formula	space group	functional	bulk modulus [GPa]
tetragonal PaGe₂	P4/nmm, No. 129	ML-DFT-r2SCAN	110